Neural-network predictions (not calculations)

ML-r2SCAN+rVV10 with HSE06 band edges gives trigonal Se(10-10) on top of cubic GaP(111)B a valence offset (film less substrate) of -0.05 eV.
ML-DFT-r2SCAN predicts that Co8Zn3Ge5 (space group R3) has a predicted band gap of 0.00 eV.